Estimates, from a fitted model

Ge0.666Sn0.074V0.21O2 — ML-estimated static dielectric constant ε_s: 15